At the ML-r2SCAN+rVV10 level, rhombohedral Hf1 P2 Se1 Te7 in #148 shows a conduction-band effective mass parallel to the ab plane of 0.52 m_0.

At the ML-DFT (r2SCAN) level, monoclinic F5 Mg1 V1 in #15 shows a saturation magnetic polarisation Js of 0.009 T.